# Values estimated by a neural network for real and hypothetical materials (not first-principles results)

ML-r2SCAN meta-GGA gives cubic SrGa2O4 (Fd-3m, No. 227) an isotope-pure κ_ph at room temperature, averaged over directions (BTE, r2SCAN) of 3 W/m·K.

ML-r²SCAN+rVV10 with HSE06 band edges predicts that CuZn(110) on a strontium hafnate (001) substrate has an n-type SBH of 2.2 eV.

ML-r²SCAN+rVV10 predicts that a bilayer of VNi2Te3 (remark: this method failed a lab check) has a work of separation of 0.36 J/m^2.

ML-r2SCAN meta-GGA predicts that rhombohedral Sc8AlGa6Sn (R-3m, No. 166) has a bulk modulus K of 81 GPa.

ML-r²SCAN+rVV10 gives rhombohedral BaMgSn2S4 (R-3m, No. 166) (absolute temperature 300 K) a lattice thermal conductivity κ_pure of isotopically pure material of 1.1 W/m·K.

ML-r²SCAN+rVV10 predicts that Au(001) on Sn-ended Zr2SnC(0001) (211 MAX structure) (remark: this method failed a lab check) has a work of separation of 2.5 J/m^2.

ML-r²SCAN with hybrid band edges gives P0.9Sc0.1O2.4 on top of 1L-WSe2 (remark: a learned potential made the glass; this method failed a lab check) a conduction-edge offset (P0.9Sc0.1O2.4 minus WSe2) of 2.1 eV.

ML-r2SCAN meta-GGA gives Ca3Ta on amorphous Al2O3 (remark: a learned potential made the glass) a work of adhesion W_ad for rigid separation of 2.8 J/m^2.